# Output of a DFT surrogate for possibly hypothetical materials (not first-principles results)

We ran ML-r²SCAN+rVV10 with HSE06 band edges on monolayer α-In2Se3 (tetrahedral In down) on ZrTe2 (remark: this method failed a lab check) and found that its electron barrier is 1.02 eV.